Estimates, from a fitted model

Columns: ML-estimated unit-cell parameter a [Å]; ML-estimated Debye characteristic temperature [kelvin]; ML-estimated Young's modulus [GPa]; ML-estimated formation enthalpy [eV/atom]; ML-estimated melting point [K]
Cu0.36Mn0.64Cr2O4 (Fd-3m): 8.79 527 167 -2.19 2065
Zr4CaAs12 (Im-3): 8.65 339 132 -0.81 1535
Zr1.85AlGa0.15Sb3 (P-4m2): 4.113 334 148 -0.70 1579
VGaPt1.72Ni0.28 intermetallic (Fm-3m, No. 225): 6.47 225 139 -0.52 1486
WS2O6 (P42/mnm, No. 136): 7.07 248 39.6 -1.50 643
YNaTe2 (yttrium sodium telluride) (R-3m, No. 166): 4.371 207 48.0 -1.52 1563
Cu0.8Al1.2Se1.9 (I-42d): 5.384 279 73 -0.84 1391
Tb4Ga12Rh (Im-3m): 8.61 333 141 -0.62 1360
K2PbSe2O8 (R-3m): 5.565 265 50 -1.35 989
CeNiP (cerium nickel phosphide) (P4/nmm, No. 129): 4.089 319 133 -1.25 1677
Pb0.97Ba0.03Zr0.14Ti0.56Pd0.3O3 (P4mm, No. 99): 4.078 294 102 -2.09 1400
Sr3Al12Cu4 intermetallic (P63/mmc, No. 194): 6.284 434 120 -0.32 1227
La3CN (Pm-3m, No. 221): 4.768 273 109 -0.84 1803
Hf4.66Fe0.34P (hafnium iron phosphide) (P4/mcc, No. 124): 9.00 252 185 -0.61 2097
NaCl0.26Br0.74 (Fm-3m, No. 225): 6.012 235 30.0 -1.93 1002
Co3SeS3Cl (R3m, No. 160): 7.65 339 96 -0.56 1137